ML-DFT (r2SCAN) gives Sr2NdSbO6 [#148] (300 K) an isochoric volumetric heat capacity of 2.3 MJ/(m³ K).

ML-r²SCAN+U predicts that the calcium chromium thorium oxide Ca2CrThO6 [#14] (300 K) has an isochoric volumetric heat capacity of 2.6 MJ/(m³ K).

ML-DFT (r2SCAN) predicts that the lithium copper lanthanum oxide Li6CuLa4O10 [#2] (300 K) has an isochoric volumetric heat capacity of 2.7 MJ/(m³ K).

ML-DFT (r2SCAN) gives Cu6TiWS8 [F-43m] (at 300 K) an isochoric volumetric heat capacity of 1.9 MJ/(m³ K).

ML-r²SCAN+rVV10 gives MgCd2GaBTe12 [#2] (300 K) an isochoric volumetric heat capacity of 1.2 MJ/(m³ K).

ML-r²SCAN+U predicts that the calcium magnesium titanium oxide CaMg30TiO32 [#123] (300 K) has an isochoric volumetric heat capacity of 3.2 MJ/(m³ K).

ML-r²SCAN+U predicts that AgVSi2O7 [Cmcm] (at 300 K) has an isochoric volumetric heat capacity of 2.1 MJ/(m³ K).

ML-r²SCAN+rVV10 gives RbSiAsTe [#186] (300 K) an isochoric volumetric heat capacity of 1.2 MJ/(m³ K).

ML-r²SCAN+U predicts that the strontium cobalt oxide Sr3Co2O6 [#167] (300 K) has an isochoric volumetric heat capacity of 2.7 MJ/(m³ K).

ML-DFT (r2SCAN) gives YNdO3 [Pnma] (at 300 K) an isochoric volumetric heat capacity of 2.3 MJ/(m³ K).

ML-DFT (r2SCAN) predicts that the sodium bismuth oxide Na3BiO3 [#198] (300 K) has an isochoric volumetric heat capacity of 2.3 MJ/(m³ K).

ML-r²SCAN+rVV10 predicts that AgGaTeS [Cc] (at 300 K) has an isochoric volumetric heat capacity of 1.5 MJ/(m³ K).

ML-DFT (r2SCAN) gives PbBiO2F [Cmcm] (at 300 K) an isochoric volumetric heat capacity of 2.1 MJ/(m³ K).

ML-DFT (r2SCAN) gives the strontium bismuth indium oxide Sr2BiInO6 [#14] (300 K) an isochoric volumetric heat capacity of 2.4 MJ/(m³ K).

ML-DFT (r2SCAN) gives Li5Sc5Si2C3O20 [#1] (300 K) an isochoric volumetric heat capacity of 2.7 MJ/(m³ K).

ML-DFT (r2SCAN) predicts that BaYMgMo2SeO11 [#2] (300 K) has an isochoric volumetric heat capacity of 2.1 MJ/(m³ K).

ML-DFT (r2SCAN) gives the barium calcium oxide Ba2CaO3 [#70] (300 K) an isochoric volumetric heat capacity of 2.0 MJ/(m³ K).

ML-DFT (r2SCAN) gives NaZn(SO4)F [C2/c] (at 300 K) an isochoric volumetric heat capacity of 2.5 MJ/(m³ K).

ML-DFT (r2SCAN) gives the calcium niobium oxide Ca3Nb2O8 [#64] (300 K) an isochoric volumetric heat capacity of 2.1 MJ/(m³ K).

ML-r²SCAN+rVV10 gives LaBe3As3 [R-3] (at 300 K) an isochoric volumetric heat capacity of 1.9 MJ/(m³ K).

ML-r²SCAN+U predicts that the lead chromium niobium oxide Pb2CrNbO6 [#14] (300 K) has an isochoric volumetric heat capacity of 2.7 MJ/(m³ K).

ML-DFT (r2SCAN) predicts that Gd4SnO8 [Pnma] (at 300 K) has an isochoric volumetric heat capacity of 2.3 MJ/(m³ K).

ML-r²SCAN+rVV10 gives the potassium dysprosium lithium selenide KDy2LiSe4 [#63] (300 K) an isochoric volumetric heat capacity of 1.5 MJ/(m³ K).

ML-r²SCAN+rVV10 predicts that the cesium erbium bromide Cs3Er2Br9 [#167] (300 K) has an isochoric volumetric heat capacity of 1.1 MJ/(m³ K).